Properties predicted by machine learning for known or invented materials (not first-principles results).

## MoAl5 on AlGaAs2(001)
ML-r²SCAN results
interface energy: 1.1 J/m²

## IrSn/CdZnTe2(110) contact
ML-r²SCAN results
interface energy: 0.8 J/m²

## PdCu on Si(001), with segregated Sb
ML-r²SCAN results
interface energy: -0.6 J/m²

## hafnium/O-terminated diamond(110) contact
ML-r²SCAN results
interface energy: -4.9 J/m²

## Pd3Pb on AlAs(110)
ML-r²SCAN results
interface energy: 0.3 J/m²

## MgGa2 on β-Ga2O3(100)
ML-r²SCAN results
interface energy: -1.0 J/m²

## tantalum trialuminide/aluminum antimonide (110) contact
ML-r²SCAN results
interface energy: 1.4 J/m²

## Ta2Ni/AlGaN2(10-10) contact
ML-r²SCAN results
interface energy: 1.2 J/m²

## NbGa3 on Si(110), with segregated Pd
ML-r²SCAN results
interface energy: 0.7 J/m²

## Pd2B/zinc telluride (110) contact
ML-r²SCAN results
interface energy: 0.6 J/m²

## TaCr2 on Si(110)
ML-r²SCAN results
interface energy: 0.7 J/m²

## Ni2B on GaSb(110)
ML-r²SCAN results
interface energy: 1.0 J/m²